These calculated values have been blurred a little, so none is exact

At the approximate HSE level, the (V_O–Al_Si) defect complex in tetragonal HfSiO4 [I41/amd] shows a transition level above valence band (-2/-3) of 6.92 eV.

At the approximate HSE level, the point defect V_Si in diamond cubic Si shows a transition level above valence band (+2/+1) of -0.31 eV.

At the approximate HSE level, S on N's site next to Si on Al's site in wurtzite AlN [P63mc] (remark: at or just beyond a band edge in HSE06) shows a transition level above valence band (0/-2) of 6.02 eV.

At the approximate HSE level, the (V_N–Fe_Ga) defect complex in alpha-GaN shows a transition level above valence band (+3/+2) of 0.46 eV.

At the approximate HSE level, the (V_Ga–Sn_Ga) defect complex in cubic GaAs (remark: Sn_Ga–v_Ga can rearrange into a lower defect) shows a transition level above valence band (0/-1) of -0.35 eV.

According to approximate HSE, the (N_Ge–Al_Ge) defect complex in diamond-cubic Ge [Fd-3m] has a transition level above valence band (0/-2) of 0.39 eV.

According to approximate HSE, the (O_i–V_Si) defect complex in beta-Si3N4 (remark: v_Si–O_i(-4) may not be converged; v_Si–O_i can rearrange into a lower defect) has a transition level above valence band (-3/-4) of 3.28 eV.

At the approximate HSE level, the (Sr_Zr–F_O) defect complex in baddeleyite (ZrO2) (remark: the host may rearrange around F_O–Sr_Zr(+1)) shows a transition level above valence band (+1/-1) of 1.06 eV.

At the approximate HSE level, Mg on Ga's site next to a vacancy of Ga in β-Ga2O3 [C2/m] (remark: Mg_Ga–v_Ga(-3) may not be converged; Mg_Ga–v_Ga can rearrange into a lower defect) shows a transition level above valence band (-2/-3) of 2.32 eV.

At the approximate HSE level, the (F_C–B_Si) defect complex in 4H-SiC shows a transition level above valence band (+2/0) of 1.4 eV.

At the approximate HSE level, the (Y_Zr–N_O) defect complex in monoclinic ordered Hf0.5Zr0.5O2 [Pc] (an ordered alloy) shows a transition level above valence band (+2/+1) of 1.66 eV.

At the approximate HSE level, the (H_i–S_O) defect complex in monoclinic HfO2 [P21/c] (remark: a level of S_O–H_i may be missing) shows a transition level above valence band (+1/-1) of 4.33 eV.

According to approximate HSE, the (V_Sr–Nb_Ti) defect complex in antiferrodistortive SrTiO3 (remark: sensitive to the host's soft mode; the perfect host can distort, which the reference lacks; the host may rearrange around Nb_Ti–v_Sr(+2); a lower state of Nb_Ti–v_Sr(+2) may be missing) has a transition level above valence band (+2/-1) of 1.05 eV.

At the approximate HSE level, the (V_Al–Be_Al) defect complex in B3 AlAs (remark: the host may rearrange around Be_Al–v_Al(0); Be_Al–v_Al can rearrange into a lower defect) shows a transition level above valence band (0/-2) of 1.19 eV.

According to approximate HSE, the (Sn_Si–N_O) defect complex in α-quartz SiO2 [P3221] has a transition level above valence band (0/-1) of 3.71 eV.

According to approximate HSE, the (H_i–C_N) defect complex in c-BN has a transition level above valence band (0/-2) of 5.63 eV.